Compound  Symmetry  Case  Functional  Result
Ga2Sr3O6  P21/c, No. 14  -  ML-r2SCAN  directionally averaged lattice thermal conductivity κl at 300 K for a monoisotopic composition (Peierls–Boltzmann equation, r2SCAN) 1.77 W/(m·K)
BiGdSbAsO7  P-1, No. 2  temperature: 300  ML-r2SCAN  directionally averaged lattice thermal conductivity κl at 300 K for a monoisotopic composition (Peierls–Boltzmann equation, r2SCAN) 1.97 W/(m·K)
Hg9CaRb14O17  P-42m, No. 111  for T = 300 K  ML-r²SCAN+rVV10  lattice contribution to thermal conductivity in the isotopically pure limit 0.84 W/(m·K)
Ba2AsBr  R-3m, No. 166  -  ML-r2SCAN  directionally averaged lattice thermal conductivity κl at 300 K for a monoisotopic composition (Peierls–Boltzmann equation, r2SCAN) 1.81 W/(m·K)